Estimated by a model fitted to DFT

Within ML-predicted HSE06, H in an interstitial position paired with Li in an interstitial position (H_i–Li_i) in o-HfO2 [Pca2_1] is found to have an association energy (energy cost of separating the pair) for (H_i–Li_i)[−2] from H_i[−1] + Li_i[−1] of 0.36 eV.